According to ML-r²SCAN+U, a neutral vacancy on the Na sublattice in monoclinic Na$_3$Li$_2$AtO$_6$ (C2/m, no. 12) (μ_Na at the Na-rich limit) has a formation energy of 4.7 eV.